Task: estimate the ML-r²SCAN result for Co in the Rh matrix (T = 600 K).
Answer: free energy of segregation to grain boundaries -0.2 eV

Task: estimate the ML-r2SCAN with HSE06 band edges result for the ZrNi₂Si₂/diamond(001) metal-semiconductor junction (remark: this method failed a lab check).
Answer: electron barrier 4.3 eV

Q: What does ML-HSE06 with spin–orbit coupling give for In0.375Al0.25Ga0.375P/In0.125Al0.875P on GaP(001) (remark: this method failed a lab check)?
A: The electron barrier from the first layer into the second is -0.3 eV.

Q: What does ML-r²SCAN give for MnCo₃ (Pmmn, orthorhombic) (remark: without LO-TO splitting)?
A: The highest zone-center phonon is 286 cm⁻¹.

Task: estimate the ML-r2SCAN+rVV10 with HSE06 band edges result for monolayer PtTe2 on Au(100) (remark: this method failed a lab check).
Answer: electron barrier 0.8 eV

Q: What does ML-r²SCAN give for SrCo₂Al₃ (Cmcm, orthorhombic)?
A: The predicted band gap is 0.0 eV.

Q: What does ML-r2SCAN+rVV10 give for amorphous Hf-Al-Ti-O (cation ratio Hf:Al:Ti = 56:36:8) (remark: a learned potential made the glass)?
A: The Young's modulus is 151 GPa.

Task: estimate the ML-r2SCAN+rVV10 result for the VN(100)–1L-arsenene interface.
Answer: unrelaxed work of separation 0.7 J/m²